# Learned estimates of DFT results for materials that may not exist (not first-principles results)

* Cl$_2$I$_2$Ta [Immm], point defect $\mathrm{O_{Cl}}$: ML-r2SCAN+rVV10 with HSE06 band edges (remark: further charges may be stable) transition level ε(0/+1) measured from the VBM 0.5 eV